Machine-learning estimates, not calculations

Fm-3m Co2FeGa(100) on Pnma ZrPtGe(100) / ML-estimated r2SCAN+rVV10 / work of separation 4.2 J/m²